Surrogate-model predictions

{"compound": "hexagonal CdSe(0001)A with a face-centered cubic Ag(100) overlayer", "method": "ML-r2SCAN+rVV10", "remark": "this method failed a lab check: work of separation", "work of separation per unit area [J/m2]": 0.92}
{"compound": "body-centered tetragonal In(001) with a tetragonal FePt(101) overlayer", "method": "ML-r2SCAN+rVV10", "work of separation per unit area [J/m2]": 2.39}
{"compound": "I4/mmm HfH2(101) on Cm AlGa3N4(010) [wurtzite (11-20)]", "method": "ML-r2SCAN+rVV10", "remark": "this method failed a lab check: work of separation", "work of separation per unit area [J/m2]": 1.99}
{"compound": "α-BiTaO4(010) with a cubic ZrIr3(111) overlayer", "method": "ML-r2SCAN+rVV10", "remark": "this method failed a lab check: work of separation", "work of separation per unit area [J/m2]": 1.59}
{"compound": "Pm-3m HoHg(111) on Cmcm TiSi2(001)", "method": "ML-r2SCAN+rVV10", "work of separation per unit area [J/m2]": 2.41}
{"compound": "Ag(111)/RuSi(110) interface", "method": "ML-r2SCAN+rVV10", "remark": "this method has passed no lab check, and failed one on pairs that react", "interface separation energy [J/m2]": 2.26}
{"compound": "trigonal Ag2BaS2(0001) with a β-Zr2N2S(0001) overlayer", "method": "ML-r2SCAN+rVV10", "work of separation per unit area [J/m2]": 0.81}
{"compound": "hexagonal Zr(0001) with a hexagonal MoN(11-20) overlayer", "method": "ML-r2SCAN+rVV10", "work of separation per unit area [J/m2]": 4.7}